Machine-learning estimates, not calculations

Calculations on Sc₂C (0001) (P-3m1) on Mg₂Ge (111) (Fm-3m) with surrogate r²SCAN+rVV10 (remark: this method failed a lab check: work of separation) yield a W_sep of 1.42 J/m2. With surrogate r²SCAN+rVV10, we obtain for Ag₃AsS₄ (010) (Pmn2₁) on SnTe (111) (Fm-3m) a W_sep of 0.36 J/m2. Calculations on Zr₂Ni (211) (I4/mcm) on NaHoS₂ (10-14) (R-3m) with surrogate r²SCAN+rVV10 (remark: this method failed a lab check: work of separation) yield a W_sep of 1.61 J/m2. Calculations on ErMg (100) (Pm-3m) on TiSi₂ (001) (Cmcm) with surrogate r²SCAN+rVV10 yield a W_sep of 2.75 J/m2. With surrogate r²SCAN+rVV10, we obtain for Mo₃Si (100) (Pm-3n) on CdAs₂O₆ (10-12) (P-31m) (remark: this method failed a lab check: work of separation) a W_sep of 3.19 J/m2. With surrogate r²SCAN+rVV10, we obtain for LaBO₃ (100) (Pnma) on Bi₂SiO₅ (110) (Cmc2₁) a W_sep of 1.05 J/m2. With surrogate r²SCAN+rVV10, we obtain for Y₂C (0001) (R-3m) on RuAl (110) (Pm-3m) a W_sep of 3.41 J/m2. Calculations on W (100) (Pm-3n) on ZrGe (010) (Pnma) with surrogate r²SCAN+rVV10 yield a W_sep of 4.3 J/m2.